Surrogate-model predictions

Compound; Method; Remark; Work of separation [J/m²]
Pm-3m ZrRh3(111) on P4/nmm PaAs2(001); surrogate r2SCAN+rVV10; -; 3.17
Hf(0001)/Cu(100) interface; surrogate r2SCAN+rVV10; -; 3.87
Ag₂ZnSiS₄(010)/BiCuS₂(001) interface; surrogate r2SCAN+rVV10; -; 0.75
ScPdSb(110)/Cu₂CdSnTe₄(101) interface; surrogate r2SCAN+rVV10; -; 1.44
R-3m Ge4As2Te7(0001) on R-3m Ba2PCl(0001); surrogate r2SCAN+rVV10; -; 0.18
Pbam Ru5Si3(100) on P-31m BaSb2O6(10-11); surrogate r2SCAN+rVV10; this method failed a lab check: work of separation; 2.05
V₂GaC(0001)/hexagonal Si₃N₄(0001) interface; surrogate r2SCAN+rVV10; this method failed a lab check: work of separation; 4.35
Pb(100)/BaHBr(001) interface; surrogate r2SCAN+rVV10; this method failed a lab check: work of separation; 0.27